Output of a DFT surrogate for possibly hypothetical materials

With ML-r2SCAN+rVV10, we obtain for Ta41N14B25C20 glass (ρ = 2.261 g/cm³) (remark: a learned potential made the glass) an energy of formation ΔE_f of -0.42 eV atom⁻¹.

With ML-r2SCAN+rVV10, we obtain for 32.5Nb2O5–46.4GeO2–21.2TiO2 glass (mol%) (remark: a learned potential made the glass) an energy of formation ΔE_f of -2.53 eV atom⁻¹.

Calculations on Co71B17Lu5Al7 glass with ML-DFT (r2SCAN) (remark: a learned potential made the glass) yield an energy of formation ΔE_f of -0.06 eV atom⁻¹.

Calculations on As31Te57Se12 glass with ML-r2SCAN+rVV10 (remark: a learned potential made the glass) yield an energy of formation ΔE_f of 0.10 eV atom⁻¹.